gadolinium technetium oxide Gd5Tc2O12 (C2/m) by ML-DFT-HSE06 → estimated VBM–CBM gap 1.27 eV
zirconium phosphide Zr2P (R-3m) by ML-DFT-HSE06 → estimated VBM–CBM gap 0.00 eV
potassium magnesium tin germanide K4Mg2Sn12Ge9 (P42/mmc) by ML-DFT-HSE06 → estimated VBM–CBM gap 0.66 eV
C6H18N8O6S2 (P-1) by ML-DFT-HSE06 → estimated VBM–CBM gap 4.41 eV
yttrium vanadium nitride Y5VN6 (C2/m) by ML-DFT-HSE06 → estimated VBM–CBM gap 0.80 eV
Ta-Nb-In compound TaNb4In8 (P63/mmc) by ML-DFT-HSE06 → estimated VBM–CBM gap 0.00 eV
cadmium gallium selenide CdGa2Se3 (P21/m) by ML-DD-r2SCANH with spin-orbit coupling → estimated VBM–CBM gap 2.23 eV
Cr4ZnMnBa4Te14 (Imma) by ML-DFT-HSE06 → estimated VBM–CBM gap 0.00 eV